Estimates, from a fitted model

Columns: ML-estimated thermal conductivity κ [W/(m K)]; ML-estimated Debye temperature [K]; ML-estimated T_m [K]
Y6CoSb2 [P-62m]: 2.54, 260, 1689
LuCu2S2: 2.02, 280, 1556
InAs0.94P0.06: 11.9, 250, 1137
Ho0.7Tm0.3BO3: 3.54, 500, 1885
CaNb2Bi2Se9: 0.71, 200, 1248
Cd0.02Zn0.98Te: 8.2, 220, 1479
K0.96Na0.04AlO2: 3.20, 500, 1706
K2MgWF8: 1.96, 330, 1009